Rough figures, taken from calculations and perturbed at random.

The table lists the approximate HSE06 (VASP, unrelaxed, k points: 2, spin: True) change in electron Schottky barrier height for P for Si in plane 1 (site 1, with 2 Ge and 2 Si as neighbours) at a contact of amorphous Ti0.33(Si,Ge)0.67 on Si0.5Ge0.5, sample 2 as about -0.30 eV.
This section concerns a Ge_{In}-C_{O} pair in bixbyite indium(III) oxide (Ia-3) (remark: the host may rearrange around C_O–Ge_In(+5); C_O–Ge_In(+5) may not be converged), whose metastable trap depth E_c − E_t (6+/5+) in approximate HSE06 is about 2.1 eV.
In approximate HSE06, the association energy (Fermi level at the valence band maximum, isolated defects minus complex) associated with a H_{i}-S_{P} pair in zinc-blende gallium(III) phosphide (F-43m) is -0.48 eV.
For the trap level E_t − E_v (+/0) for Al on Si's site next to Si on C's site in 4H-SiC (P63mc), the approximate r2SCAN value is about 0.4 eV.
Property: lowest total energy found for defects 4.37 Å apart minus that of the nearest pair in the +1 charge state; system: an Y_{Al}-Si_{Al} pair in wurtzite aluminum nitride; approximate r2SCAN value: 0.10 eV.
For the As-doped a-Ti0.50(Si,Ge)0.50/Si0.5Ge0.5 interface (sample 7, dopant on Si site 8 of the film, next to 3 Ti, 1 Ge and 1 Si), the approximate r²SCAN (VASP, relaxed) change in electron Schottky barrier height is 0.0 eV.
We report the approximate HSE06+SOC band offset VBM(first layer) − VBM(second layer) for the InP–InxAl1−xAs (x = 0.875) heterointerface on a (001) InP substrate as -0.43 eV.
According to approximate HSE06, the (0 0 1) in-plane migration barrier for Al hopping between interstitial positions in bulk 2H-tungsten disulphide (P63/mmc, 1+ charge state) (remark: r2SCAN's barrier changed by -0.12 eV from the smaller supercell to the larger, so it may not be converged in the cell's size) equals 1.70 eV.
The predicted band offset CBM(film) − CBM(substrate) for Fddd BaAu2P4(001) on P-421m BaS3(100), using approximate r²SCAN+rVV10 with HSE06 band edges, is about -1.3 eV.
The approximate r2SCAN result for the trap level E_t − E_v (2-/4-) of a v_{N}-O_{N} pair in sinoite (disilicon dinitride oxide) (remark: O_N–v_N(-4) may not be converged; at or just beyond a band edge in HSE06) is 5.58 eV.
Using approximate HSE06, we find that the association energy (neutral defects, isolated defects minus complex) for a H_{i}-Mo_{W} pair in tungstenite (tungsten disulphide) (P63/mmc) is about 0.7 eV.
According to approximate HSE06, the migration barrier height along [0 1 0] for He migration by the interstitial mechanism in Al2O3 (C2/m, θ-phase, charge 0) equals about 0.9 eV.
With the approximate HSE06 functional, the association energy (Fermi level at the valence band maximum, isolated defects minus complex) for Al on Si's site next to F on O's site in ZrSiO4 (I41/amd) works out to 0.62 eV.
The table lists the approximate r2SCAN energy of the highest-lying transition state in which the impurity atom moves for Ca migration by the vacancy mechanism in Al2O3 (C2/m, θ-phase, on Al's site, paired with a vacancy of Al, charge -4) (remark: r2SCAN's barrier changed by +0.33 eV from the smaller supercell to the larger, so it may not be converged in the cell's size) as 1.76 eV.
